Estimates for ideal, clean interfaces

cubic Ti₃AlN(100) on top of orthorhombic BiInO₃(110) was studied in surrogate r2SCAN+rVV10 (remark: this method failed a lab check: work of separation), where its interface separation energy equals 2.2 J m⁻².

Fm-3m Pd(100) on C2/m Nb6C5(110) was studied in surrogate r2SCAN+rVV10, where its interface separation energy equals 4 J m⁻².

the ilmenite-type ZnTiO₃(101̄4)–K(110) interface was studied in surrogate r2SCAN+rVV10 (remark: this method failed a lab check: a work of adhesion's change between two substrates), where its work of interfacial separation per unit area equals 0.9 J m⁻².

cubic ScPt₃(110) on top of cubic Ca(100) was studied in surrogate r2SCAN+rVV10, where its interface separation energy equals 3.8 J m⁻².